orthorhombic Y3CoB7 [Cmcm, no. 63] by ML-r²SCAN => reflectance at a wavelength of 633 nm 42.5 %
orthorhombic La2IrSi [Amm2, no. 38] by ML-r²SCAN => reflectance at a wavelength of 633 nm 53.6 %
rhombohedral Pt2MoCr [R-3m, no. 166] by ML-r²SCAN => reflectance at a wavelength of 633 nm 62.3 %
rhombohedral La2AuZn6Ga4 [R-3m, no. 166] by ML-r²SCAN => reflectance at a wavelength of 633 nm 60.1 %
monoclinic Cu4Te2S [C2/m, no. 12] by ML-r²SCAN => reflectance at a wavelength of 633 nm 33.7 %
trigonal HgB2S2 [P-3m1, no. 164] by ML-r2SCAN+rVV10 => reflectance at a wavelength of 633 nm 31.1 %
LaNbCr [P4/nmm] by ML-r²SCAN => reflectance at a wavelength of 633 nm 61.0 %
orthorhombic Y2AgRu3 [Cmmm, no. 65] by ML-r²SCAN => reflectance at a wavelength of 633 nm 57.9 %
trigonal Al9Zn2In [P3m1, no. 156] by ML-r²SCAN => reflectance at a wavelength of 633 nm 89.0 %
orthorhombic Hg6Tl2Te [Fmmm, no. 69] by ML-r²SCAN => reflectance at a wavelength of 633 nm 58.1 %
monoclinic W3Al2GeSn3 [C2, no. 5] by ML-r²SCAN => reflectance at a wavelength of 633 nm 48.9 %
tetragonal Pd4ZnAl3 [P4/mmm, no. 123] by ML-r²SCAN => reflectance at a wavelength of 633 nm 85.2 %
monoclinic La3AuSi3 [C2/m, no. 12] by ML-r²SCAN => reflectance at a wavelength of 633 nm 47.7 %
orthorhombic Ag2Ir3Ge5 [Ibam, no. 72] by ML-r²SCAN => reflectance at a wavelength of 633 nm 46.6 %
hexagonal ThCd2 [P6/mmm, no. 191] by ML-r²SCAN => reflectance at a wavelength of 633 nm 69.6 %
Ba7Sc2Zn3Bi2Pb [Pm] by ML-r²SCAN => reflectance at a wavelength of 633 nm 42.3 %
rhombohedral Co2Zn4In [R-3m, no. 166] by ML-r²SCAN => reflectance at a wavelength of 633 nm 55.8 %
LuCu6O8Br [Fm-3m] by ML-r²SCAN => reflectance at a wavelength of 633 nm 27.9 %
monoclinic La2InSn2 [C2/m, no. 12] by ML-r²SCAN => reflectance at a wavelength of 633 nm 51.1 %
tetragonal La2Pd3AgB4 [P-4m2, no. 115] by ML-r²SCAN => reflectance at a wavelength of 633 nm 52.4 %
hexagonal Ba5MgIn2CuRh2 [P63/mmc, no. 194] by ML-r2SCAN+rVV10 => reflectance at a wavelength of 633 nm 48.9 %
Ag6Ga5 [P1] by ML-r²SCAN => reflectance at a wavelength of 633 nm 79.0 %
monoclinic La8Mg2In [C2/m, no. 12] by ML-r²SCAN => reflectance at a wavelength of 633 nm 67.4 %
rhombohedral CaPd8Sn3 [R3m, no. 160] by ML-r²SCAN => reflectance at a wavelength of 633 nm 60.7 %